Learned estimates of DFT results for known or invented materials:

[ML-r²SCAN+rVV10 with HSE06 band edges] Pd(100)/1L-arsenene junction (remark: this method failed a lab check): φBn = 0.98 eV